Estimated by a model fitted to DFT

Crystal	Symmetry	System	Theory	Result
β-Ga2O3	-	1NN complex of a vacant Ga site with substitutional Cu on the Ga site	surrogate HSE06	stabilization energy of the pair in Cu_Ga(-2) + v_Ga(-3) → Cu_Ga–v_Ga(-5) -1.45 eV
crystalline InGaZnO4, with Ga and Zn ordered in rows	-	nearest-neighbour pair of Zn at a site normally held by Ga and Mn substituting for Zn	ML-predicted HSE06	association energy for Mn_Zn(+1) + Zn_Ga(0) → Mn_Zn–Zn_Ga(+1) 0.69 eV
monoclinic HfO2	P21/c, #14	substitutional C impurity at the O site next to vanadium at an interstitial site	surrogate HSE	binding energy (positive if they attract) (C_O(+4) + vanadium_i(+3) → C_O–vanadium_i(+7)) -1.84 eV
4H-SiC	-	vacant Si site beside a Sn_Si substitution	ML-estimated HSE06	binding energy of the +1 complex 0.19 eV